Rough figures, taken from calculations and perturbed at random

Compound	Symmetry	Case	Theory	Remark	Result
low quartz (SiO2)	-	Mg_Si substitution next to a potassium interstitial	approximate HSE06	the host may rearrange around Mg_Si–K_i(+1); Mg_Si–K_i(+1) may not be converged	transition level for +1/0 relative to the VBM 2.35 eV
monoclinic HfO2	-	substitutional strontium on the hafnium sublattice	approximate HSE06	the host may rearrange around Sr_Hf(+2); the host may rearrange around Sr_Hf(+1)	location of ε(+2/+1) above the valence band edge 0.18 eV
HfZrO4	Pc	Zr vacancy as a nearest neighbour of H at an interstitial site, an ordered alloy	approximate HSE06	-	position of the -1/-3 level above the VBM 1.75 eV
corundum (Al2O3)	-	complex of substitutional yttrium on the aluminum sublattice and the oxygen vacancy	approximate HSE06	-	thermodynamic charge transition level (+1/0) from the valence band 4.11 eV